Values estimated by a neural network for real and hypothetical materials

| Crystal | Space group | Functional | Spin polarization of the density of states at the Fermi level [%] |
|---|---|---|---|
| Ba6Ag2Ir | Immm | ML-DFT-r2SCAN | -1 |
| orthorhombic Mg2Cu | Fddd | ML-DFT-r2SCAN | 0 |
| Ni4GeAs3 | Pmm2 | ML-DFT-r2SCAN | 1 |
| Cs2Ru15Au6 | C2 | ML-DFT-r2SCAN | -2 |